Surrogate-model predictions

Calculations on Pm-3m RbCaF3(100) on P-4m2 InGaP2(100) [zincblende (110)] with surrogate r2SCAN+rVV10 yield a work of separation of 0.51 J/m².

Calculations on a scandium monosulfide (100) [Fm-3m]/ZrRh₃(100) [Pm-3m] junction with surrogate r2SCAN+rVV10 yield a work of separation of 2.86 J/m².

Calculations on a TaIr₃(100) [Pm-3m]/zinc chloride (100) [Pna2₁] junction with surrogate r2SCAN+rVV10 (remark: this method failed a lab check: work of separation) yield a work of separation of 1.54 J/m².

Calculations on a titanium monosilicide (110) [Pnma]/cesium auride (110) [Pm-3m] junction with surrogate r2SCAN+rVV10 (remark: this method failed a lab check: work of separation) yield a work of separation of 1.06 J/m².